Task: estimate the ML-r2SCAN+rVV10 result for a (001) slab of La₂PSe in No. 59.
Answer: work function 2.43 eV